Neural-network predictions for known or invented materials

Calculations on Ba6RhAg2(010) surface in P21/c with ML-r²SCAN yield an E_ads(N) from r2SCAN of -0.92 eV.

Calculations on glassy Ta12.7Si11.1Al8.8O67.3 with an ML model of a learned potential yield a specific mass of 4.29 g/cc.

With ML-HSE, we obtain for Li on Zn's site in ZnBe2Se3 in Cc (remark: further charges may be stable) a charge-state transition level (0/-) referenced to the VBM of 0.10 eV.

With ML-r2SCAN+rVV10, we obtain for V(110)/SiO2(001) (α-cristobalite type) (remark: this method failed a lab check) a work of separation W_sep of 3.06 J/m2.